Surrogate-model predictions for real and hypothetical materials:

When the interface of GaAsSb (Sb content 50%) with Al0.1875Ga0.8125As0.25P0.75 grown on In0.375Al0.625As(001) is calculated with ML-HSE06 + SOC (remark: this method failed a lab check), the hole barrier from GaAs0.5Sb0.5 into Al0.1875Ga0.8125As0.25P0.75 is 0.57 eV.

When InAs/Al0.5625Ga0.4375As0.25Sb0.75 on MgS0.5Te0.5(110) is calculated with ML-HSE06 + SOC (remark: this method failed a lab check), the electron barrier from InAs into Al0.5625Ga0.4375As0.25Sb0.75 is 1.24 eV.

We ran an ML model of a learned potential on amorphous Si61Sc39 oxynitride with 28% N and found that its density is 3.04 g/cm³.

When rhombohedral Br1 Ca4 F1 N2 in R-3m is calculated with ML-r2SCAN+U, the formation energy per atom is -1.98 eV/atom.

We ran ML-r2SCAN+rVV10 on amorphous C18Si31N40B11 at 2.286 g/cm³ (remark: a learned potential made the glass) and found that its formation energy per atom is -0.51 eV/atom.

We ran ML-DFT-r2SCAN on the tetragonal Hf1 O6 Rh1 Zn2 (001) surface in I-4m2 and found that its work function Φ is 5.69 eV.

We ran ML-DFT-r2SCAN on TaRu/CdS (0001) and found that its interfacial energy is 0.21 J/m².

We ran ML-DFT-r2SCAN on the orthorhombic Fe2 Ge1 O5 (011) surface in Cmcm and found that its specific surface energy is 0.91 J/m².

When monoclinic Al2 Ca1 Ni4 in C2/m is calculated with ML-DFT-r2SCAN, the predicted bandgap energy is 0.00 eV.

We ran ML-r2SCAN+U and HSE06 on Cu2Pa4O11 in Ama2 and found that its high-frequency dielectric constant is 4.69.

When the interface of Ba0.5Pb0.5Hf0.25Ti0.75O3 with NaNbO3 grown on BiSc0.75In0.25O3(001) is calculated with an ML model of a dielectric-dependent hybrid + SOC (remark: this method failed a lab check), the hole barrier from Ba0.5Pb0.5Hf0.25Ti0.75O3 into NaNbO3 is 0.46 eV.

We ran ML-r2SCANh on Ge28AsP3 in P-43m and found that its high-frequency dielectric constant is 15.1.

When amorphous silicon germanium zirconium oxide (Ge/(Si+Ge+Zr) = 0.23, Zr/(Si+Ge+Zr) = 0.12) is calculated with ML-r2SCAN+rVV10 (remark: a learned potential made the glass), the formation energy per atom is -2.74 eV/atom.

When Nb2CoCuSO10 in P21/c is calculated with ML-DFT-r2SCAN, the predicted bandgap energy is 0.50 eV.

We ran ML-DFT-r2SCAN on orthorhombic Ge1 Hf2 S1 Sr3 in Imm2 and found that its bulk modulus is 44.3 GPa.

We ran ML-DFT-r2SCAN on cubic Co1 Cr1 V6 in Pm-3 and found that its Drude plasma energy ħΩ_p is 3.31 eV.